HfNb3N6 in P21/m
functional: ML-DFT-r2SCAN
estimated energy band gap: 0.0 eV

PbGeTi2S6 in P1
functional: ML-DFT-r2SCAN
bulk elastic modulus: 37 GPa

U3Co8Ni5 in R3m
functional: ML-DFT-r2SCAN
plasma frequency ωp: 1.9 eV

SrCu3Ag2 in P6/mmm
functional: ML-DFT-r2SCAN
shear modulus G: 31 GPa

junction between In0.5625Al0.0625Ga0.375As and In0.9375Ga0.0625P on a (001) In0.75Ga0.25As substrate
functional: ML-HSE06 + spin-orbit coupling
remark: this method failed a lab check
ΔEc (second layer relative to the first layer): 0.3 eV

Cu2ZnSnS4 in Pc
functional: ML-DFT-HSE06
estimated energy band gap: 1.4 eV

SrScGaNi3 in P4mm, neutral Sc vacancy, Sc-rich
functional: ML-DFT-r2SCAN
formation enthalpy: 2.9 eV

CuZn2SiO4 in Cm
functional: ML-r²SCAN+U
CBM effective mass: 0.6 m₀